These calculated values have been blurred a little, so none is exact

SiO2 (silicon(IV) oxide) (P3221), fluorine–vacancy pair moving on the oxygen sublattice, α-quartz, 1+ charge state / approximate r2SCAN (remark: r2SCAN's barrier changed by +0.31 eV from the smaller supercell to the larger, so it may not be converged in the cell's size; The r2SCAN search in 72 sites also met a path whose top is at only about 4.1 eV; At the highest saddle the closed shell isn't the lowest electronic state) / barrier to long-range migration in three dimensions: 5.17 eV
Al2O3 (aluminum(III) oxide) (R-3c), interstitial carbon (C_i) diffusion, corundum, 4+ charge state / approximate r2SCAN (remark: r2SCAN's barrier changed by +0.65 eV from the smaller supercell to the larger, so it may not be converged in the cell's size) / barrier to long-range migration in three dimensions: 3.67 eV
GaSb (gallium(III) antimonide) (F-43m), interstitial lithium (Li_i) diffusion, zinc-blende, 1+ charge state / approximate r2SCAN / barrier to long-range migration in three dimensions: 0.13 eV
GeO2 (germanium(IV) oxide) (P42/mnm), interstitial palladium (Pd_i) diffusion, rutile, neutral charge state / approximate HSE06 / migration barrier along [0 0 1]: 0.32 eV
Y3Al5O12 (yttrium aluminium garnet) (Ia-3d), interstitial tungsten (W_i) diffusion, garnet, 2+ charge state, unpaired electrons: 2 / approximate r2SCAN / barrier to long-range migration in three dimensions: 1.48 eV
BeO (beryllium monoxide) (P63mc), interstitial gallium (Ga_i) diffusion, wurtzite, 3+ charge state / approximate r2SCAN / Em in the (0 0 1) plane: 2.34 eV
ZnSe (zinc monoselenide) (F-43m), interstitial silicon (Si_i) diffusion, zinc-blende, neutral charge state / approximate r2SCAN / barrier to long-range migration in three dimensions: 0.47 eV
InP (F-43m), Zr migration by the vacancy mechanism, zinc-blende, on In's site, paired with a vacancy of In, charge -2 / approximate r2SCAN / barrier to long-range migration in three dimensions: 1.52 eV
MgO (magnesium monoxide) (Fm-3m), interstitial carbon (C_i) diffusion, rock-salt, neutral charge state, unpaired electrons: 2 / approximate r2SCAN / barrier to long-range migration in three dimensions: 2.45 eV
Sc2O3 (scandium sesquioxide) (Ia-3), interstitial manganese (Mn_i) diffusion, bixbyite, 2+ charge state, unpaired electrons: 5 / approximate HSE06 / barrier to long-range migration in three dimensions: 1.57 eV
InGaAs2 (P-4m2), Co migration by the interstitial mechanism, ordered zinc-blende, charge +1, unpaired electrons: 2 / approximate r2SCAN (remark: The search reached its limit of time before it had tried every likely hop, so a lower path is likelier than usual) / Em in the (0 0 1) plane: 0.14 eV
CaF2 (calcium difluoride) (Fm-3m), interstitial zinc (Zn_i) diffusion, fluorite-type, 2+ charge state / approximate HSE06 / barrier to long-range migration in three dimensions: 1.84 eV
WS2 (tungsten(IV) sulfide) (P63/mmc), interstitial germanium (Ge_i) diffusion, bulk 2H, neutral charge state / approximate r2SCAN (remark: r2SCAN's barrier changed by -0.12 eV from the smaller supercell to the larger, so it may not be converged in the cell's size) / Em in the (0 0 1) plane: 0.35 eV
AlAs (aluminium arsenide) (F-43m), interstitial bromine (Br_i) diffusion, zinc-blende, 1- charge state / approximate HSE06 / barrier to long-range migration in three dimensions: 1.08 eV
Si3N4 (trisilicon tetranitride) (P63/m), interstitial gallium (Ga_i) diffusion, β-phase, 1+ charge state / approximate r2SCAN / migration barrier along [0 0 1]: 0.36 eV
WSe2 (P63/mmc), Ti migration by the interstitial mechanism, bulk 2H, charge +1, unpaired electrons: 3 / approximate HSE06 / Em in the (0 0 1) plane: 0.72 eV
Si (Fd-3m), He migration by the interstitial mechanism, diamond-cubic, charge 0 / approximate r2SCAN / barrier to long-range migration in three dimensions: 0.64 eV
Y2O3 (Ia-3), Mg migration by the vacancy mechanism, bixbyite, on Y's site, paired with a vacancy of Y, charge -4 / approximate HSE06 (remark: The guest and the vacancy have formal charges of one sign, so they may repel, and be kept together only by the definition) / barrier to long-range migration in three dimensions: 2.85 eV
GaN (gallium mononitride) (P63mc), interstitial boron (B_i) diffusion, wurtzite, 1+ charge state / approximate HSE06 / Em in the (0 0 1) plane: 1.3 eV
BAs (boron monoarsenide) (F-43m), interstitial bromine (Br_i) diffusion, zinc-blende, 1+ charge state / approximate r2SCAN / barrier to long-range migration in three dimensions: 1.75 eV
TiO2 (titanium(IV) oxide) (P42/mnm), interstitial ruthenium (Ru_i) diffusion, rutile, 4+ charge state, unpaired electrons: 2 / approximate HSE06 (remark: r2SCAN's barrier changed by -0.53 eV from the smaller supercell to the larger, so it may not be converged in the cell's size) / Em in the (0 0 1) plane: 2.03 eV
W (Im-3m), Co migration by the vacancy mechanism, bcc, on W's site, paired with a vacancy of W / approximate r2SCAN / barrier to long-range migration in three dimensions: 2.01 eV
In2O3 (diindium trioxide) (Ia-3), interstitial lithium (Li_i) diffusion, bixbyite, 1+ charge state / approximate r2SCAN / barrier to long-range migration in three dimensions: 0.18 eV
SiC (carborundum) (F-43m), interstitial ruthenium (Ru_i) diffusion, 3C, 2+ charge state / approximate r2SCAN / barrier to long-range migration in three dimensions: 3.42 eV
ZnTe (zinc telluride) (F-43m), interstitial fluorine (F_i) diffusion, zinc-blende, 1- charge state / approximate r2SCAN / barrier to long-range migration in three dimensions: 1.2 eV
Ni (nickel) (Fm-3m), interstitial fluorine (F_i) diffusion, fcc / approximate r2SCAN / barrier to long-range migration in three dimensions: 0.64 eV
SnO2 (P42/mnm), Ru migration by the interstitial mechanism, rutile, charge +2 / approximate HSE06 (remark: At the highest saddle the closed shell isn't the lowest electronic state; If the spin changes on the way, to 2 unpaired electrons, the barrier in r2SCAN could be as low as 1.88 eV) / barrier to long-range migration in three dimensions: 3.09 eV